Machine-learning estimates for known or invented materials (not first-principles results)

Within ML-r2SCAN+rVV10 with HSE06 band edges, monolayer Bi₂Te₃/IrO₂(110) (remark: this method failed a lab check) is found to have an n-type Schottky barrier height of -0.32 eV.
Ge₁₈Te₇₃Se₉ glass (at.%) was studied in ML-r2SCAN+rVV10 (remark: a learned potential made the glass), where its formation energy per atom equals 0.06 eV/atom.